Surrogate-model predictions

formula, method, remark, work of separation W_sep [J/m²]
cubic SrTl(110) on top of body-centered cubic W(100), ML-estimated r2SCAN+rVV10, -, 2.4
face-centered cubic Al(111) on top of rhombohedral RbLuSe2(0001), ML-estimated r2SCAN+rVV10, this method failed a lab check: work of separation, 0.3
Fm-3m YSe(100) on Fd-3m TiW(100) [bcc (100)], ML-estimated r2SCAN+rVV10, -, 1.6
hexagonal Mo2GaC(10-12) on top of hexagonal TaS2(0001), ML-estimated r2SCAN+rVV10, -, 1.7
inverse perovskite Ti3AlN(111) on top of columbite-type MgNb2O6(100), ML-estimated r2SCAN+rVV10, this method failed a lab check: work of separation, 1.6
Im-3m W(110) on Pm-3m HoTl(100), ML-estimated r2SCAN+rVV10, -, 3.5
orthorhombic Cu2GeTe3(010) on top of chalcopyrite MgGeP2(100), ML-estimated r2SCAN+rVV10, this method failed a lab check: work of separation, 0.8
CuZn(110) on VC(110) (rock salt structure), ML-estimated r2SCAN+rVV10, "this method has passed no lab check, and failed one on pairs that react", 3.4
P-3m1 ZrSe2(0001) on P-3m1 Tm2O2S(0001), ML-estimated r2SCAN+rVV10, -, 0.5
Be(0001)–B-terminated ScB2(0001) interface, ML-estimated r2SCAN+rVV10, "this method has passed no lab check, and failed one on pairs that react", 4.4
Ce(111)–TaN-terminated ε-TaN-structured TaN(0001) interface, ML-estimated r2SCAN+rVV10, "this method has passed no lab check, and failed one on pairs that react", 3.7
β-Co(100) on top of orthorhombic ZnSb(100), ML-estimated r2SCAN+rVV10, this method failed a lab check: work of separation, 2.6
cuprite Cu2O(111) on top of orthorhombic CsS(010), ML-estimated r2SCAN+rVV10, -, 0.9
I4/mcm Ir3Si(001) on R-3c LaAlO3(01-12), ML-estimated r2SCAN+rVV10, this method failed a lab check: work of separation, 1.8
cubic NaBr(100) on top of monoclinic Ga4GeO8(20-1), ML-estimated r2SCAN+rVV10, -, 0.3
F-43m ZnTe(110) on R-3m B(10-11), ML-estimated r2SCAN+rVV10, -, 1.7
Ag(111)–NaTaO3(001) interface, ML-estimated r2SCAN+rVV10, this method failed a lab check: a work of adhesion's change between two substrates, 0.6
P21/c MoO2(010) on I4/mmm NbPd3(112), ML-estimated r2SCAN+rVV10, -, 2.1
CaCu5-type YCo5(0001) on top of trigonal TiTe2(0001), ML-estimated r2SCAN+rVV10, -, 1.7
orthorhombic perovskite SrNbO3(010) on top of tetragonal TiAlN2(001) [rock salt (100)], ML-estimated r2SCAN+rVV10, -, 4
TaN(10-10) (P-6m2) on top of tetragonal Bi2O2Te(112), ML-estimated r2SCAN+rVV10, this method failed a lab check: work of separation, 0.5
Fd-3m TiW(100) [bcc (100)] on P63/mmc Ti3Al(10-10), ML-estimated r2SCAN+rVV10, -, 4
hexagonal Ti3Se4(10-10) on top of orthorhombic CaBr2(010), ML-estimated r2SCAN+rVV10, this method failed a lab check: work of separation, 0.5
tetragonal PdHg(101) on top of hexagonal Hf3Al3C5(0001), ML-estimated r2SCAN+rVV10, -, 2.9